Values estimated by a neural network for real and hypothetical materials (not calculations):

orthorhombic CrPd₄Pt₃ [Immm] by ML-r²SCAN -> shear modulus 67 GPa
triclinic Ac₅C₂Br₉ [P1̄], (011) facet by ML-r²SCAN -> surface energy 0.24 J/m2
MgTi/a-ZrO₂ gate stack by ML-r²SCAN (remark: a learned potential made the glass) -> unrelaxed work of separation 2.71 J/m²
cubic carbon(100) on an orthorhombic barium titanate (100) substrate by ML-r²SCAN+rVV10 with HSE06 band edges -> valence offset (film less substrate) 2.19 eV